Estimated by a model fitted to DFT

Within ML-estimated r2SCAN+rVV10, a film of cubic Ge (111) on tetragonal HfO2 (100) is found to have a W_sep of 1.01 J/m².

a film of kesterite Cu2ZnSnS4 (100) on tetragonal SrMoO4 (001) was studied in ML-estimated r2SCAN+rVV10, where its W_sep equals 0.45 J/m².

a film of fcc Th (100) on rhombohedral BaSnF6 (10-10) was studied in ML-estimated r2SCAN+rVV10 (remark: this method failed a lab check: work of separation), where its W_sep equals 2.4 J/m².

a Na (110) coating on MgF2 (101) (rutile structure) was studied in ML-estimated r2SCAN+rVV10 (remark: this method failed a lab check: a work of adhesion's change between two substrates), where its W_sep equals 0.41 J/m².

Within ML-estimated r2SCAN+rVV10, a film of monoclinic PbTi3O7 (001) on cubic ZnS (110) is found to have a W_sep of 0.5 J/m².

Within ML-estimated r2SCAN+rVV10, a film of marcasite-type NiSb2 (010) on hexagonal Nb2GaC (0001) is found to have a W_sep of 2.83 J/m².

Pnma Cr3C2(001) on P42/mnm IrO2(110) was studied in ML-estimated r2SCAN+rVV10, where its W_sep equals 4.03 J/m².

a film of rock-salt NdTe (100) on tetragonal CuGaS2 (110) was studied in ML-estimated r2SCAN+rVV10 (remark: this method failed a lab check: work of separation), where its W_sep equals 0.99 J/m².

a film of α-Ti3AlC2 (0001) on tetragonal CdZnTe2 (100) [zincblende (110)] was studied in ML-estimated r2SCAN+rVV10 (remark: this method failed a lab check: work of separation), where its W_sep equals 2.3 J/m².

Within ML-estimated r2SCAN+rVV10, a film of hexagonal Ti3Se4 (11-20) on antiperovskite Ti3AlN (110) is found to have a W_sep of 2.14 J/m².

Within ML-estimated r2SCAN+rVV10, a film of tetragonal Ta2Ni (110) on tetragonal Ta2B (001) is found to have a W_sep of 5.3 J/m².

a film of tetragonal Ti2N (110) on rhombohedral KYS2 (0001) was studied in ML-estimated r2SCAN+rVV10 (remark: this method failed a lab check: work of separation), where its W_sep equals 1.05 J/m².